1. AuEuAsS₄(110) (Ama2, #40): ML-r²SCAN surface energy 0.3 J m⁻²
2. ZrTc₅C₆(101̄) (C2/m, #12): an ML model of the study of adsorption in HSE06+D4 (starting from r²SCAN's structures) E_ads(N) from HSE06+D4 -0.6 eV
3. LaZn4 on CdSe(0001): ML-r²SCAN with HSE06 band edges (remark: this method failed a lab check) Schottky barrier to the conduction band -0.6 eV
4. amorphous SiO2/HfO2 with an oxide layer of 50% Tm and 50% P: ML-r²SCAN (remark: a learned potential made the glass; this method failed a lab check; the HfO2 is largely crystalline) threshold-voltage change (ΔVTH) -0.27 V
5. MnSi on CdS (101̄0): ML-r²SCAN interfacial energy σ 2.1 J m⁻²
6. BaPO(101) (P2₁/m, #11): ML-r²SCAN surface energy 0.4 J m⁻²
7. K₂TlRbCl₆ (R3, #146): ML-HSE06 estimated bandgap energy 3.9 eV
8. Fe₇P₃Ir₃Pt₅Rh (R3m, #160): ML-LDA heat of formation -0.2 eV/atom
9. non-crystalline Ta–Y–O (19.4 at.% Ta, 12.9 at.% Y and 67.7 at.% O): ML-r²SCAN+rVV10 (remark: a learned potential made the glass) density 7.1 g cm⁻³
10. monolayer BiOCl on Co(10-10): ML-r²SCAN+rVV10 with HSE06 band edges (remark: this method failed a lab check) Schottky barrier to the conduction band -0.4 eV
11. Rb₃NaNp₂Te₆ (C2/m, #12): ML-r²SCAN+rVV10 isotopically pure average lattice thermal conductivity at 300 K (r2SCAN, BTE) 1.2 W m⁻¹ K⁻¹
12. Sr₃CaCd₂Sb₄(130) (Cmc2₁, #36): ML-r²SCAN+rVV10 VBM depth below vacuum 3.6 eV